# Machine-learning estimates for real and hypothetical materials

GaSb0.875As0.125/Al0.6875Ga0.3125As0.4375Sb0.5625 heterojunction, coherently strained to (001)-oriented InP
functional: ML-HSE06 with spin–orbit coupling
remark: this method failed a lab check
Ev(GaAs0.125Sb0.875) - Ev(Al0.6875Ga0.3125As0.4375Sb0.5625): 0.62 eV